Machine-learning estimates, not calculations

| compound | symmetry | case | theory | remark | result |
|---|---|---|---|---|---|
| polar orthorhombic HfO2 | Pca21, orthorhombic | oxygen interstitial adjacent to substitutional lutetium on the hafnium site | estimated DFT-HSE06 | shallow levels aren't counted | (-/3-) thermodynamic transition level above the valence band edge 2.47 eV |
| beta-Ga2O3 | C2/m, monoclinic | iron in an interstitial position adjacent to substitutional iron on the gallium site | surrogate DFT-HSE06 | - | pair binding energy (positive means attraction) for Fe_Ga′ + Fe_i• → (Fe_Ga–Fe_i)× 0.81 eV |
| 4H-SiC | - | substitutional selenium on the carbon site adjacent to substitutional oxygen on the carbon site | surrogate DFT-HSE06 | shallow levels aren't counted | (+/0) thermodynamic transition level above the valence band edge 2.67 eV |
| Hf1 O4 Zr1 | Pc, monoclinic | substitutional titanium on the zirconium site adjacent to substitutional lithium on the hafnium site, ordered mixed crystal | ML-estimated DFT-HSE06 | shallow levels aren't counted | (3-/4-) thermodynamic transition level above the valence band edge 4.4 eV |
| Sc2O3 | Ia-3 | W migration by the interstitial mechanism, bixbyite, charge +4 | ML-estimated DFT-r2SCAN | - | migration barrier 2.37 eV |
| zinc-blende CdTe | F-43m | In on Cd's site next to interstitial O | ML-estimated DFT-HSE06 | - | pair binding energy (positive means attraction) for neutral pair from neutral constituents 0.12 eV |
| wurtzite GaN | - | oxygen in an interstitial position adjacent to substitutional yttrium on the gallium site | estimated DFT-HSE06 | - | pair binding energy (positive means attraction) for Y_Ga× + O_i• → (Y_Ga–O_i)• 0.53 eV |
| diamond cubic Si | - | substitutional palladium atom adjacent to a substitutional oxygen atom | surrogate DFT-HSE06 | shallow levels aren't counted | (0/-) thermodynamic transition level above the valence band edge 0.9 eV |
| alpha-quartz SiO2 | P3221, trigonal | nitrogen in an interstitial position adjacent to fluorine in an interstitial position | surrogate DFT-HSE06 | shallow levels aren't counted | (-/2-) thermodynamic transition level above the valence band edge 4.99 eV |
| α-Al2O3 | - | substitutional rhenium on the aluminum site adjacent to substitutional nitrogen on the oxygen site | ML-DFT-HSE06 | - | pair binding energy (positive means attraction) for N_O′ + Re_Al•• → (N_O–Re_Al)• 2.27 eV |